LuCuO<sub>3</sub> (Cmc2<sub>1</sub>, #36), calculated at 300 K by ML-r2SCAN+U => mode-heat-capacity-weighted average anharmonic linewidth as a percentage of frequency 1.8
Sn<sub>3</sub>ZrO<sub>8</sub> (I-42m, #121), calculated at 300 K by ML-DFT (r2SCAN) => mode-heat-capacity-weighted average anharmonic linewidth as a percentage of frequency 1.9
BaTeCl (C2/m, #12), calculated at 300 K by ML-r2SCAN+rVV10 => mode-heat-capacity-weighted average anharmonic linewidth as a percentage of frequency 2.6
TlCuZrTe<sub>3</sub> (Cmcm, #63), calculated at 300 K by ML-DFT (r2SCAN) => mode-heat-capacity-weighted average anharmonic linewidth as a percentage of frequency 5.4
BaZnSe<sub>2</sub> (Pnma, #62), calculated at 300 K by ML-r2SCAN+rVV10 => mode-heat-capacity-weighted average anharmonic linewidth as a percentage of frequency 4.6
LiSrGaN<sub>2</sub> (P2<sub>1</sub>/c, #14), calculated at 300 K by ML-DFT (r2SCAN) => mode-heat-capacity-weighted average anharmonic linewidth as a percentage of frequency 2.0
V<sub>3</sub>SI<sub>3</sub>Br<sub>4</sub> (Cm, #8), calculated at 300 K by ML-r2SCAN+U => mode-heat-capacity-weighted average anharmonic linewidth as a percentage of frequency 1.5
PrSeCl (P4/nmm, #129), calculated at 300 K by ML-DFT (r2SCAN) => mode-heat-capacity-weighted average anharmonic linewidth as a percentage of frequency 1.6